Formula  Symmetry  Functional  Remark  Result
melt-quenched amorphous (Al2O3)0.582(SrO)0.246(SiO2)0.115(P2O5)0.057  -  ML-r2SCAN+rVV10  a learned potential made the glass  mass density 3.18 g/cm3
HfCdGeO5  C2/c  ML-r2SCAN meta-GGA  -  effective mass of a hole (m*h) 2.98 mₑ